Neural-network predictions for known or invented materials:

When In7KS14Tl6 (space group R-3, no. 148) is calculated with ML-r²SCAN+rVV10, the isochoric specific heat capacity (298 K) is 0.261 J g⁻¹ K⁻¹. When Ag2AsCuS4 (space group I-4, no. 82) is calculated with ML-r2SCAN meta-GGA, the isochoric specific heat capacity (298 K) is 0.382 J g⁻¹ K⁻¹. When Li2GaBr4 (space group P3m1) is calculated with ML-r²SCAN+U, the isochoric specific heat capacity (298 K) is 0.418 J g⁻¹ K⁻¹. When BiInNi2O6 (space group R3, no. 146) is calculated with ML-r²SCAN+U, the isochoric specific heat capacity (298 K) is 0.368 J g⁻¹ K⁻¹. We ran ML-r²SCAN+U on Li8Al7NO17 (space group P21/c) and found that its isochoric specific heat capacity (298 K) is 1.02 J g⁻¹ K⁻¹. When AgZnVO4 (space group Fdd2) is calculated with ML-r2SCAN meta-GGA, the isochoric specific heat capacity (298 K) is 0.473 J g⁻¹ K⁻¹. When Cu3Pt4ScZn (space group P3221, no. 154) is calculated with ML-r2SCAN meta-GGA, the isochoric specific heat capacity (298 K) is 0.198 J g⁻¹ K⁻¹. When InPSSe3 (space group P1, no. 1) is calculated with ML-r²SCAN+rVV10, the isochoric specific heat capacity (298 K) is 0.328 J g⁻¹ K⁻¹. We ran ML-r2SCAN meta-GGA on B2Co2Si (space group Cmmm, no. 65) and found that its isochoric specific heat capacity (298 K) is 0.554 J g⁻¹ K⁻¹. When Sc4ZnCdTe2Se3O3 (space group Fmm2) is calculated with ML-r²SCAN+rVV10, the isochoric specific heat capacity (298 K) is 0.350 J g⁻¹ K⁻¹. When BRhS2Se2Tl2 (space group P-1, no. 2) is calculated with ML-r²SCAN+rVV10, the isochoric specific heat capacity (298 K) is 0.235 J g⁻¹ K⁻¹. We ran ML-r2SCAN meta-GGA on GeO8Pt2V (space group Pbcn, no. 60) and found that its isochoric specific heat capacity (298 K) is 0.327 J g⁻¹ K⁻¹. When O5TiY2 (space group Cmcm, no. 63) is calculated with ML-r2SCAN meta-GGA, the isochoric specific heat capacity (298 K) is 0.513 J g⁻¹ K⁻¹. We ran ML-r2SCAN meta-GGA on GeO6Tc2 (space group P-31m, no. 162) and found that its isochoric specific heat capacity (298 K) is 0.438 J g⁻¹ K⁻¹. When BeMg2S3 (space group Cc, no. 9) is calculated with ML-r2SCAN meta-GGA, the isochoric specific heat capacity (298 K) is 0.820 J g⁻¹ K⁻¹. When BrLuO2Sr (space group Cmcm, no. 63) is calculated with ML-r2SCAN meta-GGA, the isochoric specific heat capacity (298 K) is 0.288 J g⁻¹ K⁻¹. When gadolinium niobate (GdNbO4) (space group P-1, no. 2) is calculated with ML-r2SCAN meta-GGA, the isochoric specific heat capacity (298 K) is 0.366 J g⁻¹ K⁻¹. We ran ML-r²SCAN+U on Zn2Fe(PSe4)2 (space group P-1) and found that its isochoric specific heat capacity (298 K) is 0.341 J g⁻¹ K⁻¹. When AgAsFe (space group P4/nmm, no. 129) is calculated with ML-r2SCAN meta-GGA, the isochoric specific heat capacity (298 K) is 0.300 J g⁻¹ K⁻¹. We ran ML-r²SCAN+U on Ni5O24P6V (space group R3, no. 146) and found that its isochoric specific heat capacity (298 K) is 0.656 J g⁻¹ K⁻¹. When CNSi2Ti2 (space group Pnma, no. 62) is calculated with ML-r2SCAN meta-GGA, the isochoric specific heat capacity (298 K) is 0.616 J g⁻¹ K⁻¹. When C24H14O4 (space group P-1, no. 2) is calculated with ML-r2SCAN meta-GGA, the isochoric specific heat capacity (298 K) is 1.01 J g⁻¹ K⁻¹. We ran ML-r2SCAN meta-GGA on AgCr2S4 (space group Fd-3m, no. 227) and found that its isochoric specific heat capacity (298 K) is 0.458 J g⁻¹ K⁻¹. We ran ML-r2SCAN meta-GGA on naphthalene (C10H8) and found that its isochoric specific heat capacity (298 K) is 1.18 J g⁻¹ K⁻¹. When Be3Te4Zn (space group I-4m2, no. 119) is calculated with ML-r2SCAN meta-GGA, the isochoric specific heat capacity (298 K) is 0.287 J g⁻¹ K⁻¹. We ran ML-r2SCAN meta-GGA on Zn4Si2TeSe7 (space group I-4) and found that its isochoric specific heat capacity (298 K) is 0.325 J g⁻¹ K⁻¹. We ran ML-r²SCAN+rVV10 on BaS4Y2 (space group Pnma, no. 62) and found that its isochoric specific heat capacity (298 K) is 0.365 J g⁻¹ K⁻¹. We ran ML-r2SCAN meta-GGA on CdO4Sc2 (space group Fd-3m, no. 227) and found that its isochoric specific heat capacity (298 K) is 0.512 J g⁻¹ K⁻¹. We ran ML-r2SCAN meta-GGA on BRh3TiZn (space group C2/m, no. 12) and found that its isochoric specific heat capacity (298 K) is 0.305 J g⁻¹ K⁻¹. When Cs4MoO18RuU3V2 (space group C2/m, no. 12) is calculated with ML-r²SCAN+U, the isochoric specific heat capacity (298 K) is 0.317 J g⁻¹ K⁻¹. When thulium(III) sulfide (Tm2S3) (space group Pnma, no. 62) is calculated with ML-r2SCAN meta-GGA, the isochoric specific heat capacity (298 K) is 0.264 J g⁻¹ K⁻¹. We ran ML-r²SCAN+rVV10 on Ga4MnS8Zn (space group Cm, no. 8) and found that its isochoric specific heat capacity (298 K) is 0.472 J g⁻¹ K⁻¹.